Values estimated by a neural network for known or invented materials (not calculations):

At the ML-r²SCAN+rVV10 level, the (10$\bar{1}$1) surface of ordered NaBr$_{0.5}$Cl$_{2.5}$ (space group R$\bar{3}$m) shows a surface energy of 0.20 J/m2.
According to ML-DFT-HSE06, Ti(AsO$_{4}$)F (space group C2/c) has an electronic permittivity of 3.62.
At the ML-r²SCAN with HSE06 band edges level, GdSi2 on 4H-SiC(0001) (remark: this method failed a lab check; 4f levels left out) shows an electron barrier of 1.08 eV.
At the ML-DFT-r2SCAN level, LiB$_{8}$ (space group P6/mmm) shows a phonon-limited resistivity at 300 K of 15.1 μΩ cm.
According to ML-DFT-r2SCAN, InEr3As4 (space group No. 215) has a mean linear thermal expansion at 300 K of 6.5 ppm/K.
At the ML-DFT-r2SCAN level, Zn$_{3}$Ga$_{2}$Si$_{4}$HgAs$_{10}$ (space group P$\bar{6}$m2) shows an energy of formation of -0.19 eV/atom.
According to ML-DFT-HSE06, the point defect $\mathrm{N_{S}}$ in zincblende magnesium monosulfide (remark: further charges may be stable) has a transition level above valence band (0/-1) of 1.34 eV.
At the ML-DFT-r2SCAN level, magnesium orthostannate (Mg$_{2}$SnO$_{4}$) (space group Cmmm) (at 300 K) shows an isotopically pure lattice thermal conductivity of 11.4 W/(m K).
According to an ML model of the study of a defect (r²SCAN+rVV10, against HSE06's band edges), the point defect $\mathrm{B_{i}}$ in AgCuInGaTe$_{4}$ (space group I$\bar{4}$) (remark: further charges may be stable) has a defect's formation energy in mid-gap, under the growth that favours it of 3.58 eV.
According to ML-DFT-HSE06, amorphous Se89Y11 oxide (remark: a learned potential made the glass) has a predicted gap with tail states of 4.32 eV.
At the ML-r²SCAN, without spin-orbit coupling, over all directions level, BeSnO3 (space group R-3) shows a mean electron mass of 0.37 m_e.
According to ML-DFT-HSE06, a-Ga–Si–Sb–S (19 at.% Ga, 7 at.% Si, 64 at.% Sb and 10 at.% S) (remark: a learned potential made the glass) has a predicted gap without tail states of 1.38 eV.
At the ML-DFT-r2SCAN level, the (213) surface of Hf$_{4}$AlCo$_{12}$Bi$_{2}$P$_{7}$ (space group I4/mcm) shows a work function of 4.34 eV.
According to ML-r²SCAN+rVV10 with HSE06 band edges, Ni (111) in contact with Ca-terminated CaTiO$_{3}$ (010) (orthorhombic perovskite structure) has an electron barrier of 1.08 eV.
According to ML-r²SCAN+U, Zn and La on each other's sites in La2Zn2O5 (space group Pnma) (charge: 0) has an energy to exchange two nearby atoms of 2.18 eV.
According to ML-DFT-HSE06, Cs3Cr4O8(MoO3)2Cl (space group Pnnm) has a predicted band gap of 3.01 eV.